Formula  Symmetry  Case  Functional  Result
GaGeH3CO3  P-31c, trigonal  at 300 kelvin  ML-r²SCAN  κ_L (isotopically pure) 7.6 W/(m K)
In6Sb12TeTi4  I-43m, cubic  temperature: 300  ML-r²SCAN  κ_L (avg., isotopically pure, 300 K, r2SCAN-BTE) 3.5 W/(m K)
F6MnNaTl2  P-1, triclinic  at 300 kelvin  ML-r2SCAN+U  κ_L (isotopically pure) 0.67 W/(m K)
As3Ga4P  P-4m2, tetragonal  temperature: 300  ML-r²SCAN  κ_L (avg., isotopically pure, 300 K, r2SCAN-BTE) 38 W/(m K)